Machine-learning estimates for possibly hypothetical materials.

With ML-r2SCAN+rVV10 shifted to the HSE06 gap, we obtain for Ba5PdSe4 in I4/mmm a no(589 nm) of 2.53.
With ML-r2SCAN shifted to the HSE06 gap, we obtain for K2TlGa3F12 in R-3m a no(589 nm) of 1.52.
Calculations on AuMgF6 in P-31c with ML-r2SCAN shifted to the HSE06 gap yield a no(589 nm) of 1.88.
With ML-r2SCAN shifted to the HSE06 gap, we obtain for Ra2NiWO6 in I4/mmm a no(589 nm) of 2.23.
With ML-r2SCAN shifted to the HSE06 gap, we obtain for Li2TlRbCl6 in R3 a no(589 nm) of 1.85.
Calculations on Fr2CoNp3O12 in R-3m with ML-r2SCAN shifted to the HSE06 gap yield a no(589 nm) of 2.34.
Calculations on InZr3F15 in R-3c with ML-r2SCAN shifted to the HSE06 gap yield a no(589 nm) of 1.58.
Calculations on InCrLaO6 in P42nm with ML-r2SCAN+U shifted to the HSE06 gap yield a no(589 nm) of 2.99.
Calculations on Ac6SiAsAu2Se14 in P63 with ML-r2SCAN+rVV10 shifted to the HSE06 gap yield a no(589 nm) of 3.22.
With ML-r2SCAN shifted to the HSE06 gap, we obtain for Sr2AlScO6 in P63/mmc a no(589 nm) of 1.90.
Calculations on Li3Y2I9 in R-3c with ML-r2SCAN+rVV10 shifted to the HSE06 gap yield a no(589 nm) of 2.12.
Calculations on TlPdAsF6 in P3 with ML-r2SCAN+U shifted to the HSE06 gap yield a no(589 nm) of 1.71.
Calculations on Ba3Al4ReRu11BrO56 in P-421m with ML-r2SCAN shifted to the HSE06 gap yield a no(589 nm) of 2.15.
Calculations on Rb3In3Sn2F22 in R-3 with ML-r2SCAN shifted to the HSE06 gap yield a no(589 nm) of 1.43.
With ML-r2SCAN shifted to the HSE06 gap, we obtain for Nb5In3B2O20 in I41md a no(589 nm) of 2.19.
With ML-r2SCAN+rVV10 shifted to the HSE06 gap, we obtain for SrLu2S4 in P63/m a no(589 nm) of 2.44.
Calculations on Sr4PdO6 in R-3c with ML-r2SCAN shifted to the HSE06 gap yield a no(589 nm) of 2.19.
Calculations on Rb2K5O2Cl3 in I4/mmm with ML-r2SCAN+rVV10 shifted to the HSE06 gap yield a no(589 nm) of 1.63.
Calculations on Ta2SnP3Se3S9 in R-3c with ML-r2SCAN+U shifted to the HSE06 gap yield a no(589 nm) of 2.96.
With ML-r2SCAN shifted to the HSE06 gap, we obtain for Na2TiF6 in P42/mnm a no(589 nm) of 1.48.
Calculations on BaGaIO6 in P312 with ML-r2SCAN shifted to the HSE06 gap yield a no(589 nm) of 1.81.
Calculations on Li3Sc3ZrTe8 in R-3m with ML-r2SCAN shifted to the HSE06 gap yield a no(589 nm) of 3.85.
Calculations on Rb3Ge2Br7 in I4/mmm with ML-r2SCAN+rVV10 shifted to the HSE06 gap yield a no(589 nm) of 2.71.
Calculations on KNa2AsO4 in I-42m with ML-r2SCAN shifted to the HSE06 gap yield a no(589 nm) of 1.59.
Calculations on BaAgP in P-6m2 with ML-r2SCAN+rVV10 shifted to the HSE06 gap yield a no(589 nm) of 4.25.
Calculations on SrPd(SeO4)2 in R-3 with ML-r2SCAN shifted to the HSE06 gap yield a no(589 nm) of 1.92.
With ML-r2SCAN+U shifted to the HSE06 gap, we obtain for MnCrSbO6 in P42nm a no(589 nm) of 2.37.
Calculations on CsAgSnF6 in P312 with ML-r2SCAN shifted to the HSE06 gap yield a no(589 nm) of 1.43.
Calculations on ZrH2O in R3m with ML-r2SCAN shifted to the HSE06 gap yield a no(589 nm) of 2.83.
Calculations on SrMgCl4 in I41/a with ML-r2SCAN+rVV10 shifted to the HSE06 gap yield a no(589 nm) of 1.72.
With ML-r2SCAN shifted to the HSE06 gap, we obtain for Ba4ScTeReO12 in R3m a no(589 nm) of 2.15.
With ML-r2SCAN+U shifted to the HSE06 gap, we obtain for Bi2CoAlO6 in R3 a no(589 nm) of 2.57.